## melt-quenched amorphous AlGeTe (atomic ratio Al:Ge:Te = 53:18:29)
ML-r2SCAN+rVV10 results
remark: a learned potential made the glass
ρ: 4.32 g cm⁻³